Na2GeS3 (space group Cc), germanium on the sulfur site (Ge_S)
functional: ML-hybrid DFT (HSE06)
remark: further charges may be stable
(0/−1) thermodynamic transition level above the valence band edge: 2.32 eV

Li2ThTe3 (space group Fddd), (111) face, from the bulk band edges
functional: ML-r2SCAN+rVV10
ionization potential (IP): 5.06 eV

Sc4AsS3 (space group Cmmm)
functional: ML-PBEsol with spin–orbit coupling
intrinsic resistivity at 300 K: 23.1 μΩ cm

Ra3Sc2(AsO4)4 (space group P2_1/c), (111) face
functional: ML-DFT (r2SCAN)
surface energy γ: 0.75 J/m²